Surrogate-model predictions

wurtzite AlN (P6_3mc, No. 186), lanthanum–sulfur defect pair (La_Al–S_N)
functional: estimated HSE
remark: shallow levels aren't counted
(0/+1) thermodynamic transition level below the conduction band edge: 0.49 eV

TaLiO3 (R3c, No. 161), Fe_i migration, rhombohedral, charge state 0
functional: ML-estimated r²SCAN
migration barrier: 0.76 eV

bixbyite In2O3, chlorine–molybdenum defect pair (Cl_O–Mo_In)
functional: ML-HSE
complex binding energy (energy cost of separating the pair) for EF = Ev + Eg/2: -1.28 eV

Si-I, sodium–chlorine defect pair (Na_Si–Cl_i)
functional: ML-HSE
complex binding energy (energy cost of separating the pair) for neutral pair from neutral constituents: 2.08 eV

monoclinic HfO2, indium–selenium defect pair (In_Hf–Se_O)
functional: ML-estimated HSE
remark: shallow levels aren't counted
(-1/+1) thermodynamic transition level above the valence band edge: 2.07 eV

alpha-CaF2, magnesium–sodium defect pair (Mg_Ca–Na_Ca)
functional: ML-estimated HSE
remark: shallow levels aren't counted
(-1/0) thermodynamic transition level above the valence band edge: 1.46 eV

wurtzite ZnO (P6_3mc, No. 186), molybdenum–chromium defect pair (Mo_Zn–Cr_i)
functional: ML-predicted HSE
remark: shallow levels aren't counted
(+4/+5) thermodynamic transition level above the valence band edge: 0.3 eV

periclase (MgO), fluorine–nitrogen defect pair (F_i–N_i)
functional: surrogate HSE
complex binding energy (energy cost of separating the pair) for n-type limit, EF = Ec: -0.02 eV